Estimates for ideal, clean interfaces

- PtGe₂(110) [Pnnm] with a TiIr₃(111) [Pm3̄m] overlayer: ML-r2SCAN+rVV10 work of separation 3.01 J/m2
- CaWO₄(001) [I4₁/a] with an YAg(110) [Pm3̄m] overlayer: ML-r2SCAN+rVV10 (remark: this method failed a lab check: work of separation) work of separation 1.3 J/m2
- P-6m2 InSe(0001) on R3m ZrCl2(0001): ML-r2SCAN+rVV10 work of separation 0.23 J/m2
- YP(100) [Fm3̄m] with a Ti(101̄1) [P6₃/mmc] overlayer: ML-r2SCAN+rVV10 work of separation 2.54 J/m2
- BaSnO₃(100) [Pm3̄m] with a HfSi₂(010) [Cmcm] overlayer: ML-r2SCAN+rVV10 (remark: this method failed a lab check: work of separation) work of separation 2.67 J/m2
- Fm-3m Co2MnGa(111) on Fd-3m Si(111): ML-r2SCAN+rVV10 (remark: this method failed a lab check: work of separation) work of separation 4.1 J/m2
- Li₂SiO₃(100) (lithium metasilicate structure)–Hf(0001) interface: ML-r2SCAN+rVV10 (remark: this method failed a lab check: a work of adhesion's change between two substrates) work of separation 0.97 J/m2
- InGaSb₂(001) [P4̄m2] [zincblende (100)] with a CuAu₃(100) [Pm3̄m] overlayer: ML-r2SCAN+rVV10 (remark: this method failed a lab check: work of separation) work of separation 1.68 J/m2
- I4/mcm Cr5B3(001) on Pm-3m ScPd3(100): ML-r2SCAN+rVV10 work of separation 4.58 J/m2
- R-3c LaCuO3(10-14) on Pm-3m CoGa(110): ML-r2SCAN+rVV10 work of separation 2.28 J/m2
- Sr₃Ti₂O₇(001) [I4/mmm] with a NaHoS₂(0001) [R3̄m] overlayer: ML-r2SCAN+rVV10 work of separation 0.64 J/m2
- R-3m B13C2(01-12) on Pnma NiSi(001): ML-r2SCAN+rVV10 work of separation 3.91 J/m2
- HfMo₂(110) [Fd3̄m] with a SrHg(100) [Pm3̄m] overlayer: ML-r2SCAN+rVV10 work of separation 2.56 J/m2
- Na₂HgO₂(001) [I4/mmm] with a TiGe₂(111) [Fddd] overlayer: ML-r2SCAN+rVV10 (remark: this method failed a lab check: work of separation) work of separation 0.41 J/m2
- P4/mmm FePd(101) on F-43m CuCl(110): ML-r2SCAN+rVV10 (remark: this method failed a lab check: work of separation) work of separation 1.11 J/m2
- P-3m1 SrMg2N2(0001) on Fm-3m SnF3(100): ML-r2SCAN+rVV10 work of separation 1.15 J/m2
- P4/mbm V3B2(100) on I-42m Ag2BaGeS4(110): ML-r2SCAN+rVV10 (remark: this method failed a lab check: work of separation) work of separation 2.47 J/m2
- CuS(0001) [P6₃/mmc] with a BaPd(010) [Cmcm] overlayer: ML-r2SCAN+rVV10 work of separation 1.7 J/m2
- Co₂B(110) [I4/mcm] with a Nb₄N₅(100) [I4/m] overlayer: ML-r2SCAN+rVV10 work of separation 4.02 J/m2
- Fd-3m Ge(110) on P-4m2 Ga2AsP(112) [zincblende (110)]: ML-r2SCAN+rVV10 work of separation 2.2 J/m2
- Pm-3m VRh3(100) on P63/mmc Re(10-10): ML-r2SCAN+rVV10 work of separation 5.82 J/m2
- TiH₂(112) [I4/mmm] with a NbO(100) [Pm3̄m] overlayer: ML-r2SCAN+rVV10 work of separation 3.62 J/m2
- Fm-3m Ir2P(111) on P42/nmc Nb4O5(101): ML-r2SCAN+rVV10 work of separation 2.65 J/m2
- PaAs(100) [Fm3̄m] with a BaMoO₃(110) [Pm3̄m] overlayer: ML-r2SCAN+rVV10 work of separation 2.32 J/m2